Estimates for ideal, clean interfaces

Co2AlSi2(11-20) grown on SrO(100); surrogate r2SCAN+rVV10 (remark: this method failed a lab check: work of separation); work of separation: 0.98 J m-2
CaO(001) (rock salt type)–Na(110) interface; surrogate r2SCAN+rVV10 (remark: this method failed a lab check: a work of adhesion's change between two substrates); work of separation: 0.29 J m-2
P63/mmc PtSn(10-10) on P63mc GaN(11-20); surrogate r2SCAN+rVV10 (remark: this method failed a lab check: work of separation); work of separation: 1.41 J m-2
CoAl(110) grown on KTbS2(10-14); surrogate r2SCAN+rVV10 (remark: this method failed a lab check: work of separation); work of separation: 1.34 J m-2
PtCoO2(01-12) grown on Ni(100); surrogate r2SCAN+rVV10; work of separation: 3.22 J m-2
Ag2F(10-10) grown on TiSb2(101); surrogate r2SCAN+rVV10; work of separation: 1.69 J m-2
Ta2O5(100) (B-type pentoxide type)–Li(110) interface; surrogate r2SCAN+rVV10 (remark: this method failed a lab check: a work of adhesion's change between two substrates); work of separation: 1.57 J m-2
PtGe2(110) grown on CaHI(001); surrogate r2SCAN+rVV10 (remark: this method failed a lab check: work of separation); work of separation: 0.21 J m-2
CuAl2(110) grown on TiSi2(010) [Fddd]; surrogate r2SCAN+rVV10; work of separation: 2.65 J m-2
P6/mmm HfB2(0001) on Fd-3m LaPt2(110); surrogate r2SCAN+rVV10; work of separation: 4.48 J m-2
Cs2PtC2(10-10) grown on GaP(100); surrogate r2SCAN+rVV10; work of separation: 0.51 J m-2
Co2FeAl(110) grown on BaO(100); surrogate r2SCAN+rVV10 (remark: this method failed a lab check: work of separation); work of separation: 0.73 J m-2
HfB2(11-20) grown on TbHg(111); surrogate r2SCAN+rVV10; work of separation: 3.23 J m-2
BaSnO3(100) grown on PbBi2S4(001); surrogate r2SCAN+rVV10; work of separation: 0.97 J m-2
AlAs(110) grown on CaTiO3(010); surrogate r2SCAN+rVV10; work of separation: 0.94 J m-2
TaB(111) (CrB type)–Nb(110) interface; surrogate r2SCAN+rVV10 (remark: this method has passed no lab check, and failed one on pairs that react); work of separation: 4.76 J m-2
Cr3C2(001) grown on PrMg(100); surrogate r2SCAN+rVV10; work of separation: 3.44 J m-2
P42/mnm CrO2(100) on P63/mmc Ru(0001); surrogate r2SCAN+rVV10; work of separation: 2.02 J m-2
CuAl(10-1) grown on Re(0001); surrogate r2SCAN+rVV10; work of separation: 3.75 J m-2
Au(110) grown on SrZnF4(101); surrogate r2SCAN+rVV10 (remark: this method failed a lab check: work of separation); work of separation: 0.62 J m-2
YMg(100) grown on IrSi(011); surrogate r2SCAN+rVV10; work of separation: 3.49 J m-2
Zr5Si3(10-10) grown on hexagonal La(0001); surrogate r2SCAN+rVV10; work of separation: 2.54 J m-2
BaMoO3(110) grown on Pd(111); surrogate r2SCAN+rVV10; work of separation: 1.68 J m-2
I4/mcm Fe2B(001) on R-3m B(01-12); surrogate r2SCAN+rVV10 (remark: this method failed a lab check: work of separation); work of separation: 4.28 J m-2